Estimates, from a fitted model

ML-estimated compressional wave velocity [km·s⁻¹]
Ni5S2, 5.4
Li2Cr2GeO5, 6.8
RbI0.5Cl0.5 (Fm-3m), 2.6
Cs2.82Ag0.18AsSe4 (I-42m), 2.2
AlMnSbSe4, 3.2
Zn0.986Sb0.2564Te0.755As0.0026, 3.9
Cu0.18Na0.82InTe2, 2.7
KN2P, 7.7
GaO2Tl, 3.7
P3V5, 7.5
Ni3O (Pnma), 5.7
H2KNi3O12P3 (C2/c), 6.1
Ca2.99Mg0.01Fe1.9Al0.1Si3O12, 8
As2BaCdSr, 3.8
Li0.75Na0.25Br, 3.5
bromine trichloride, 2.4
Fe0.98B0.02 (Fm-3m), 5.9
S0.03Se0.97Ag2, 3.1
Na2In2CuSe5, 3.2
Zn0.74Fe0.18Mg0.08Al1.49Ga0.5O4, 8
Ag3Al4RbSe8, 3.4
La0.9Sr0.1Fe0.9Ti0.1O3, 6.4
O4PbSi (Pnma), 4.7
NiSSi6Sn2Te8, 3.2
Pd3N4, 5.0
CuPdSe2, 3.7
BaFe1.8Co0.2As2, 4.4
Fe0.3Cu2Ge0.7Se3, 4.1
Cu2Ga0.02Ge0.98Se3, 3.7
P2Rh4Sc, 5.9
Mn3Te, 4.0
Zr3AlCN, 7.3